Estimates from a network trained on simulations for real and hypothetical materials:

We ran ML-r2SCAN+rVV10 on Ni(001)/TiO2-ended SrTiO3(001) and found that its spacing is 1.86 Å.
We ran ML-r2SCAN+rVV10 on MoMn3AuAs4 [Cm] and found that its magnetic moment is 0.001 μB/atom.
When Mg5Rh4Pd [P4/mmm] is calculated with ML-r2SCAN meta-GGA, the interband ε2 (0.5 eV) is 57.
We ran ML-r2SCAN meta-GGA on the (0 0 1) Sr14SnBi7N14F9 surface [P21/m] and found that its estimated gap at face is 0.80 eV.